These calculated values have been blurred a little, so none is exact.

We consider Mn3Pt on a-ZrO2 (remark: a learned potential made the glass), for which the approximate DFT (r2SCAN) work per unit area to separate the interface without relaxation is 2.78 J m-2.
The approximate hybrid DFT (HSE06) prediction for the binding energy of the complex for neutral pair from neutral constituents (isolated defects minus complex) of a pair made of a vacant oxygen site and substitutional scandium on the hafnium site in polar orthorhombic hafnium oxide (Pca2_1) is 3.78 eV.
The short answer is that the approximate hybrid DFT (HSE06) binding energy of the complex for p-type limit, EF = Ev (isolated defects minus complex) for a pair made of substitutional silicon on the gallium site and substitutional boron on the gallium site in GaN (gallium nitride) is about -0.09 eV.
Applied to PbBi2Te4/Bi2Te3 bilayer, approximate r2SCAN+rVV10 with HSE06 band edges gives the conduction band offset (PbBi2Te4 relative to Bi2Te3) as 0.3 eV.
With approximate DFT (r2SCAN), the bulk-to-interface segregation energy ΔE_seg (Si0.5Ge0.5 bulk reference) for C substituting for Ge or Si at the Si0.5Ge0.5/Si(001) heterointerface (0.84·10¹⁴ at./cm²) (remark: the alloy is an ordered stand-in) is about -0.15 eV.
Next is a vacancy of O next to a vacancy of Sc in cubic Sc2O3 (Ia-3) (remark: the host may rearrange around v_O–v_Sc(+2)), where approximate hybrid DFT (HSE06) puts the (2+/−) thermodynamic transition level below the conduction band edge at 4.51 eV.
Result for the carbon–vacancy pair moving on the oxygen sublattice in monoclinic ZrO2 (zirconia) (P2_1/c, monoclinic, charge state 0), approximate DFT (r2SCAN) level, migration energy along [0 1 0]: about 2.6 eV.
Evaluating the Gibbs energy of GB segregation for a solid solution of nickel in silver at a temperature of 800 K with approximate DFT (r2SCAN) gives -0.15 eV.
The approximate DFT (r2SCAN) energy to move the impurity from the main interface site to the Ga site in the fourth atomic layer of In0.5Ga0.5P for Mg substituting for Al, Ga or In at the In0.5Al0.5P/In0.5Ga0.5P(001) interface (1.55·10¹⁴ at./cm²) is -0.01 eV.
The approximate hybrid DFT (HSE06) result for the binding energy of the complex for neutral pair from neutral constituents (isolated defects minus complex) of a pair made of substitutional zirconium on the scandium site and substitutional zirconium on the scandium site in cubic scandium oxide is about 1.01 eV.
What does approximate DFT (r2SCAN) give for the (2−/3−) thermodynamic transition level above the valence band edge of a pair made of substitutional oxygen and substitutional aluminum in cubic C (carbon) (Fd-3m) (remark: Al_C–O_C(-3) may not be converged; at or just beyond a band edge in HSE06)? about 5.2 eV.
With exchange and correlation described by approximate r2SCAN (VASP, relaxed, k points: 4), the segregation energy with respect to a bulk site for the B-doped a-Co0.50Si0.50/Si contact (sample 3, dopant on Si site 1 in plane 3, with 4 Si neighbors) is about -0.38 eV.
The ΔE_seg per defect that approximate DFT (r2SCAN) assigns to the second variant of the Σ17(410) grain boundary in copper with the atom at the spacious site removed is about -1.63 eV.
For the In0.5Al0.5As/In0.5Ga0.5As(001) heterojunction, the approximate hybrid DFT (HSE06) valence band offset (In0.5Al0.5As relative to In0.5Ga0.5As) is about -0.24 eV.
The short answer is that the approximate DFT (r2SCAN) segregation energy at the most favourable site for a solid solution of gold in nickel at a temperature of 400 K is about -1.17 eV.
For PdSe2 on ZrS2, the conduction band offset (PdSe2 relative to ZrS2) expected from approximate r2SCAN+rVV10 with HSE06 band edges is 1.1 eV.
